Estimated by a model fitted to DFT

We ran ML-estimated r²SCAN+rVV10 on Fm-3m Ir2P(110) on Pnma ZrGe(001) and found that its interface separation energy is 3.18 J/m².
We ran ML-estimated r²SCAN+rVV10 on the Ta(110)/Pb2O3(100) interface (remark: this method failed a lab check: work of separation) and found that its interface separation energy is 3.69 J/m².
When the ZrSi(001)/Zr3GeO8(101) interface is calculated with ML-estimated r²SCAN+rVV10 (remark: this method failed a lab check: work of separation), the interface separation energy is 1.78 J/m².